| Compound | Space group | System | Theory | Remark | Result |
|---|---|---|---|---|---|
| HgIr3Sb2Te6 | C2/m | - | ML-r²SCAN | - | enthalpy of formation -0.25 eV per atom |
| NbIr3/4H-SiC(0001) | - | - | ML-r²SCAN | - | specific interface energy γ_i 1.28 J m⁻² |
| β-Ga2O3/β-Al1.5In0.5O3 on β-Al0.75Ga1.25O3(−201) | - | - | an ML model of a dielectric-dependent hybrid+SOC | this method failed a lab check | conduction band offset of the second layer with respect to the first layer 0.94 eV |
| Sc7GaS6O6 | P-4m2 | oxygen vacancy | ML-HSE | further charges may be stable | (0/1+) CTL above the VBM 2.15 eV |
| junction between InGaAs (25% In) and Zn0.875Cd0.125S0.5Se0.375Te0.125, strained to GaAs (001) | - | - | ML-HSE06+SOC | this method failed a lab check | conduction band offset of the second layer with respect to the first layer 0.33 eV |
| Ti5AlSb2 | I4/mcm | (101) surface | ML-r²SCAN | - | work function 3.86 eV |
| LaTaO4(100)/HfSe3(001) heterojunction, fit 2 | - | - | ML-r2SCAN+rVV10 with HSE06 band edges | - | valence band offset of the film with respect to the substrate -1.01 eV |
| cesium fluorosilicate (Cs2SiF6) | Fm-3m | - | ML-r²SCAN | - | electron effective mass m* 0.50 m_0 |
| a-La0.7Al0.3O1.5 gate dielectric on InAs | - | - | ML-r2SCAN with hybrid band edges | a learned potential made the glass; this method failed a lab check | conduction band discontinuity (barrier for electrons) 3.50 eV |
| TiNiZn3 | P4/nmm | - | ML-r²SCAN | without LO-TO splitting | highest optical phonon frequency at Γ 295 cm-1 |
| junction between In0.3125Ga0.6875As0.75Sb0.25 and AlSb, strained to GaSb (001) | - | - | ML-HSE06+SOC | this method failed a lab check | conduction band offset of the second layer with respect to the first layer 1.20 eV |
| ScTi4P5(001) surface | Cmcm | - | an ML model of the study of adsorption in HSE06+D4 (starting from r2SCAN+rVV10's structures) | - | energy change on carbon adsorption using the HSE06 hybrid functional with Grimme's D4 dispersion 2.86 eV |